Machine-learning estimates, not calculations

α-Al2O3 in R-3c, C on O's site next to Li on Al's site / ML-predicted HSE06 / binding energy ((C_O–Li_Al) (q = +2) formed from C_O (q = +4) + Li_Al (q = -2), positive means attraction) 4.55 eV
gallium(III) arsenide, complex formed by Te replacing As and an O interstitial defect / surrogate HSE06 / binding energy (E_F = E_v + E_g/2, positive means attraction) 0.05 eV
4H-silicon carbide in P63mc, complex formed by Sn replacing Si and Ti replacing Si / estimated HSE06 / binding energy ((Sn_Si–Ti_Si) (q = -1) formed from Sn_Si (q = 0) + Ti_Si (q = -1), positive means attraction) -0.01 eV
HfZrO4 in Pc, Ti on Hf's site next to interstitial Co, an ordered alloy / ML-HSE06 / binding energy ((Ti_Hf–Co_i) (q = 0) formed from Ti_Hf (q = -1) + Co_i (q = +1), positive means attraction) 0.57 eV
rutile titania in P42/mnm, complex formed by Se replacing O and W replacing Ti / ML-estimated HSE06 / binding energy (neutral defects, positive means attraction) 0.18 eV
gallium(III) phosphide, diffusion of interstitial Re, doubly positive / ML-estimated r²SCAN / migration barrier 1.35 eV
zinc telluride, complex formed by C replacing Te and Ga replacing Zn / estimated HSE06 / binding energy ((C_Te–Ga_Zn) (q = -1) formed from C_Te (q = -2) + Ga_Zn (q = +1), positive means attraction) 0.96 eV
ceria (cerium(IV) oxide) in Fm-3m, complex formed by Sc replacing Ce and a N interstitial defect / estimated HSE06 / binding energy ((Sc_Ce–N_i) (q = 0) formed from Sc_Ce (q = -1) + N_i (q = +1), positive means attraction) 0.96 eV
β-gallia in C2/m, complex formed by Nb replacing Ga and Zn replacing Ga / surrogate HSE06 / binding energy (neutral defects, positive means attraction) 3.2 eV
cubic diamond (carbon), complex formed by a single vacancy and a Cu interstitial defect / ML-HSE06 (remark: shallow levels aren't counted) / (0/-1) acceptor level above the valence band 2.45 eV
o-hafnium dioxide in Pca21, complex formed by W replacing Hf and an O monovacancy / ML-predicted HSE06 / binding energy ((W_Hf–V_O) (q = +3) formed from W_Hf (q = +1) + V_O (q = +2), positive means attraction) 0.13 eV
low quartz (silicon dioxide), complex formed by C replacing Si and Sc replacing Si / ML-HSE06 / binding energy ((C_Si–Sc_Si) (q = 0) formed from C_Si (q = 0) + Sc_Si (q = 0), positive means attraction) 1.47 eV
silicon, As–vacancy pair moving on the Si sublattice, singly positive / surrogate HSE06 / migration barrier 1.2 eV
2H-tungsten disulphide, complex formed by La replacing W and O replacing S / estimated HSE06 / binding energy ((La_W–O_S) (q = -2) formed from La_W (q = -2) + O_S (q = 0), positive means attraction) 0.83 eV
gallium(III) nitride, complex formed by S replacing N and a Ga monovacancy / ML-predicted HSE06 / binding energy ((S_N–V_Ga) (q = +1) formed from S_N (q = +1) + V_Ga (q = 0), positive means attraction) 1.83 eV
bixbyite indium sesquioxide in Ia-3, complex formed by As replacing In and a native O interstitial / ML-HSE06 / binding energy ((As_In–O_i) (q = 0) formed from As_In (q = 0) + O_i (q = 0), positive means attraction) 1.89 eV
InGaZnO4 in P2/m, Ta migration by the interstitial mechanism, ordered crystalline, charge +2 / estimated r²SCAN / migration barrier 1.08 eV
2H-MoS2 in P63/mmc, Ga on Mo's site next to Ga on S's site / ML-estimated HSE06 (remark: shallow levels aren't counted) / (+1/0) donor level above the valence band 0.04 eV
aluminum, Br–vacancy pair moving on the Al sublattice / surrogate r²SCAN / migration barrier 1.1 eV
tetragonal strontium titanium oxide in I4/mcm, diffusion of interstitial Lu, triply positive / ML-predicted r²SCAN / migration barrier 1.89 eV
2H-tungsten diselenide, complex formed by Li replacing W and a Be interstitial defect / ML-predicted HSE06 (remark: shallow levels aren't counted) / (0/-1) acceptor level above the valence band 0.52 eV
β-Si3N4 in P63/m, Li on Si's site next to Mn on Si's site / ML-estimated HSE06 / binding energy ((Li_Si–Mn_Si) (q = -2) formed from Li_Si (q = -2) + Mn_Si (q = 0), positive means attraction) 1.24 eV
fluorite calcium fluoride, complex formed by N replacing F and Ta replacing Ca / ML-estimated HSE06 / binding energy ((N_F–Ta_Ca) (q = +4) formed from N_F (q = +1) + Ta_Ca (q = +3), positive means attraction) -0.62 eV
cubic Sc2O3 in Ia-3, Na on Sc's site next to a vacancy of Sc / ML-predicted HSE06 / binding energy ((Na_Sc–V_Sc) (q = -3) formed from Na_Sc (q = -2) + V_Sc (q = -1), positive means attraction) 0.28 eV